# Learned estimates of DFT results for materials that may not exist (not calculations)

| formula | space group | functional | result |
|---|---|---|---|
| SrTi2Rh2 | I4/mmm | ML-r2SCAN meta-GGA | bulk modulus −V(∂P/∂V) 102 GPa |
| Ir8Sn | I4/mmm | ML-r2SCAN meta-GGA | second-order elastic constant C44 192.6 GPa |